Neural-network predictions

## amorphous Ga79Hf21 oxide
ML-r2SCAN+rVV10 results
remark: a learned potential made the glass
density: 6.24 g/cm³

## In0.25Ga0.75As0.75Sb0.25/Al0.5Ga0.5P on InP(001)
ML-HSE06 with spin–orbit coupling results
remark: this method failed a lab check
hole barrier from the first layer into the second: 0.59 eV